At ambient conditions the ML-estimated band gap of Sb0.2Ga1.8Te0.3 is 0.72 eV. At ambient conditions the ML-estimated atomic volume of AsH6Ru2SN3O4 is 11.8 Å³. At ambient conditions the ML-estimated formation energy of Ba2ZrPdO6 is -2.7 eV per atom. At ambient conditions the ML-estimated band gap of NaAs0.6Bi0.4 is 0.11 eV.